# Surrogate-model predictions for known or invented materials

Mg3Ge2O5(OH)4 homobilayer (parent space group 185)
functional: ML-r²SCAN+rVV10
remark: this method failed a lab check
work of separation: 0.348 J/m²

solid solution of vanadium in iridium at a temperature of 800 K
functional: ML-r2SCAN
free energy change per solute atom on segregation from the bulk to grain boundaries: -0.13 eV